Values estimated by a neural network for possibly hypothetical materials:

We ran ML-r2SCAN+U on CaSmS2O8 in I-4m2, no. 119 and found that its me* is 2.61 mₑ. When Ba3Ni3PdO8 in R-3m, no. 166 is calculated with ML-r2SCAN+U, the me* is 1.30 mₑ. When MgZnNi2O6 in P63/mmc is calculated with ML-r2SCAN+U, the me* is 1.51 mₑ. We ran ML-r2SCAN+rVV10, without spin-orbit coupling, over all directions on ZnSnSiO5 in Pcca, no. 54 and found that its me* is 0.37 mₑ. We ran ML-r2SCAN+rVV10 on AlZr2O4(AsO4) in I-4 and found that its me* is 1.97 mₑ. We ran ML-DFT-r2SCAN on Cs2RbSrScBr2Cl6 in P-1, no. 2 and found that its me* is 12.4 mₑ. When Cs8Si3SnI3Cl18F in Immm is calculated with ML-r2SCAN+rVV10, the me* is 1.28 mₑ. When YBiH4Cl2O4 in P21/m, no. 11 is calculated with ML-DFT-r2SCAN, the me* is 1.29 mₑ.